Machine-learning estimates, not calculations

Crystal, Functional, Remark, Result
cubic YZn (100) deposited on body-centered cubic V (110), ML-r2SCAN+rVV10, -, separation work 3.4 J/m²
CuZn(110) on ScN(001) (rock salt structure), ML-r2SCAN+rVV10, this method failed its lab check, ideal work of separation (W_sep) 1.2 J/m²